Machine-learning estimates, not calculations

## trigonal MgAl$_2$C$_2$(10$\bar{1}$1)/trigonal Tm$_2$O$_2$S(0001) interface
ML-estimated r2SCAN+rVV10 results
work of separation: 1.55 J/m²

## rhombohedral GeSb$_2$Te$_4$(0001)/orthorhombic K$_2$S$_3$(010) interface
ML-estimated r2SCAN+rVV10 results
work of separation: 0.33 J/m²

## monoclinic ZrTe$_3$(10$\bar{1}$)/hexagonal MnSb(10$\bar{1}$0) interface
ML-estimated r2SCAN+rVV10 results
work of separation: 0.95 J/m²

## Li(110) on Pb-ended PbTiO3(100) (tetragonal perovskite structure)
ML-estimated r2SCAN+rVV10 results
remark: this method failed a lab check: a work of adhesion's change between two substrates
work of separation: 1 J/m²

## tetragonal ZrSiS(001)/cubic HfB$_{12}$(100) interface
ML-estimated r2SCAN+rVV10 results
work of separation: 1.56 J/m²

## hexagonal Er(0001)/tetragonal Zr$_2$Ni(101) interface
ML-estimated r2SCAN+rVV10 results
work of separation: 2.88 J/m²

## Pcca BiGaO3(010) on I-4 ZnGa2S4(100)
ML-estimated r2SCAN+rVV10 results
work of separation: 0.3 J/m²

## hexagonal ScAl$_3$C$_3$(0001)/cubic CaF$_2$(111) interface
ML-estimated r2SCAN+rVV10 results
work of separation: 1.07 J/m²

## cubic Pd$_3$Sn(100)/orthorhombic BiTi$_8$O$_7$(010) interface
ML-estimated r2SCAN+rVV10 results
work of separation: 2.88 J/m²

## cubic YAg(111)/tetragonal CoGa$_3$(111) interface
ML-estimated r2SCAN+rVV10 results
work of separation: 2.83 J/m²

## Fm-3m HoTe(100) on Pm-3m ScF3(110)
ML-estimated r2SCAN+rVV10 results
remark: this method failed a lab check: work of separation
work of separation: 0.78 J/m²

## orthorhombic ZrSi(001)/trigonal SiO$_2$(10$\bar{1}$0) interface
ML-estimated r2SCAN+rVV10 results
remark: this method failed a lab check: work of separation
work of separation: 2.9 J/m²

## orthorhombic ScAlN$_2$(110) [wurtzite (10-10)]/orthorhombic MgSiN$_2$(100) interface
ML-estimated r2SCAN+rVV10 results
work of separation: 4.09 J/m²

## Pm-3m NbRh3(111) on Fm-3m Rb2O(110)
ML-estimated r2SCAN+rVV10 results
remark: this method failed a lab check: work of separation
work of separation: 1.54 J/m²

## tetragonal MoO$_2$(100)/orthorhombic Cu$_2$MgSiS$_4$(010) interface
ML-estimated r2SCAN+rVV10 results
remark: this method failed a lab check: work of separation
work of separation: 0.3 J/m²

## P4/nmm Ta2Se(001) on C2/c CaAl4O7(11-1)
ML-estimated r2SCAN+rVV10 results
remark: this method failed a lab check: work of separation
work of separation: 0.32 J/m²

## Fm-3m Pd(100) on I41/amd ThSiO4(110)
ML-estimated r2SCAN+rVV10 results
remark: this method failed a lab check: work of separation
work of separation: 1.18 J/m²

## cubic Co$_2$MnSi(110)/rhombohedral TiNb$_3$O$_6$(10$\bar{1}$1) interface
ML-estimated r2SCAN+rVV10 results
remark: this method failed a lab check: work of separation
work of separation: 1.41 J/m²

## tetragonal YSi$_2$(101)/tetragonal Co$_2$B(101) interface
ML-estimated r2SCAN+rVV10 results
work of separation: 4.27 J/m²

## cubic ScPt(110)/cubic YNi$_2$(110) interface
ML-estimated r2SCAN+rVV10 results
work of separation: 2.98 J/m²

## I4/mcm TiSb2(110) on C2/c CaGa4O7(100)
ML-estimated r2SCAN+rVV10 results
remark: this method failed a lab check: work of separation
work of separation: 1.75 J/m²

## hexagonal Ti$_5$Si$_3$(0001)/monoclinic SrSiO$_3$(10$\bar{1}$) interface
ML-estimated r2SCAN+rVV10 results
remark: this method failed a lab check: work of separation
work of separation: 1.23 J/m²

## cubic Co$_2$FeAl(110)/hexagonal YSi$_2$(10$\bar{1}$1) interface
ML-estimated r2SCAN+rVV10 results
work of separation: 2.87 J/m²

## cubic LaH$_2$(111)/cubic NaBr(100) interface
ML-estimated r2SCAN+rVV10 results
remark: this method failed a lab check: work of separation
work of separation: 0.37 J/m²

## P4/ncc Sr3SiO5(100) on P212121 ZnO2H2(001)
ML-estimated r2SCAN+rVV10 results
work of separation: 0.96 J/m²

## Fm-3m Ir2P(100) on Fm-3m TiN(100)
ML-estimated r2SCAN+rVV10 results
work of separation: 3.26 J/m²

## monoclinic Nb$_6$C$_5$(11$\bar{1}$)/tetragonal TaAs(103) interface
ML-estimated r2SCAN+rVV10 results
work of separation: 2.66 J/m²

## I4/mmm ZrAl3(001) on I4/mcm Cr5B3(001)
ML-estimated r2SCAN+rVV10 results
work of separation: 5.29 J/m²

## cubic Pd(110)/tetragonal RuO$_2$(101) interface
ML-estimated r2SCAN+rVV10 results
work of separation: 2.03 J/m²

## trigonal Si$_3$N$_4$(10$\bar{1}$0)/tetragonal CaHCl(001) interface
ML-estimated r2SCAN+rVV10 results
work of separation: 0.52 J/m²

## cubic Li(110)/rhombohedral Bi(01$\bar{1}$2) interface
ML-estimated r2SCAN+rVV10 results
work of separation: 1.42 J/m²

## rhombohedral Bi$_2$Se$_3$(0001)/orthorhombic BaCu$_2$Se$_2$(100) interface
ML-estimated r2SCAN+rVV10 results
work of separation: 0.54 J/m²